Estimates, from a fitted model

For each compound: ML-estimated bandgap [eV]; ML-estimated bulk modulus K [GPa]
DyCdBr3 (Pnma, #62) = 3.45 21
Ce3Sb4Pd3 (I-43d, #220) = 0.25 80
LiAg3S2O6 (P2_1/c, #14) = 3.47 40
Zn0.96Hg0.04Se = 2.33 63
P-1 Bi4P2O11 = 3.30 79
Li2HgSnSe4 = 1.50 35
Na0.02K6.98TaAs4 = 1.20 19
Ga2HgTe4 = 1.30 32
P21 Cu2WSeO7 = 2.51 66
KSn2I4.25Cl0.75 = 2.42 15
Na6MgSe4 = 2.84 28
Fe0.5Al1.5O3 = 2.94 220
RhAl(BO3)2 = 3.21 200
Cs0.15Rb1.85TeCl6 = 2.54 15
Ba4Ti0.85Mn0.15As4 = 0.61 37
In2SnTe3 = 0.46 31